Machine-learning estimates, not calculations

{"compound": "wurtzite AlN", "system": "Alᵢ-Si_N associate", "method": "surrogate HSE", "binding energy (positive if they attract) (Si_N(-1) + Al_i(+1) → Si_N–Al_i(0)) [eV]": 1.72}
{"compound": "ordered Hf₀.₅Zr₀.₅O₂", "space_group": "Pc", "system": "W_Hf-Sc_Hf associate, ordered alloy", "method": "surrogate HSE", "remark": "shallow levels aren't counted", "transition level above valence band (+2/+1) [eV]": 0.42}
{"compound": "zinc-blende AlAs", "system": "Te_As-F_As associate", "method": "surrogate HSE", "binding energy (positive if they attract) (Fermi level at the valence band's top) [eV]": -0.41}
{"compound": "GaAs", "space_group": "F4̄3m", "system": "diffusion of As-site Si via As vacancies, zinc-blende, q=+2", "method": "ML-predicted r²SCAN", "migration barrier [eV]": 2.17}
{"compound": "InP", "space_group": "F4̄3m", "system": "Auᵢ diffusion, zinc-blende, q=-1", "method": "ML-predicted HSE", "migration barrier [eV]": 0.83}
{"compound": "2H-WSe₂", "system": "complex of interstitial vanadium and a Zr-on-W substitution", "method": "ML-HSE", "binding energy (positive if they attract) (Fermi level at mid-gap) [eV]": 1.76}
{"compound": "zinc-blende GaSb", "space_group": "F-43m", "system": "Be on Ga's site next to F on Sb's site", "method": "estimated HSE", "binding energy (positive if they attract) (Be_Ga(-1) + F_Sb(+2) → Be_Ga–F_Sb(+1)) [eV]": 0.65}
{"compound": "hexagonal La₂O₃", "space_group": "P3̄m1", "system": "Naᵢ-Hᵢ associate", "method": "surrogate HSE", "remark": "shallow levels aren't counted", "transition level above valence band (+2/0) [eV]": 3.21}
{"compound": "TiO₂", "space_group": "I4₁/amd", "system": "diffusion of Ti-site Be via Ti vacancies, anatase, q=-6", "method": "ML-predicted HSE", "migration barrier [eV]": 1.91}
{"compound": "tetragonal SrTiO3", "space_group": "I4/mcm", "system": "Fe on Ti's site next to a vacancy of Sr", "method": "estimated HSE", "remark": "shallow levels aren't counted", "transition level above valence band (-1/-2) [eV]": 0.99}
{"compound": "rutile SnO2", "space_group": "P42/mnm", "system": "O on Sn's site next to Si on Sn's site", "method": "ML-HSE", "binding energy (positive if they attract) (O_Sn(+1) + Si_Sn(0) → O_Sn–Si_Sn(+1)) [eV]": 0.93}
{"compound": "rutile GeO2", "space_group": "P42/mnm", "system": "Hf on Ge's site next to Zn on Ge's site", "method": "estimated HSE", "binding energy (positive if they attract) (Hf_Ge(0) + Zn_Ge(+1) → Hf_Ge–Zn_Ge(+1)) [eV]": 0.22}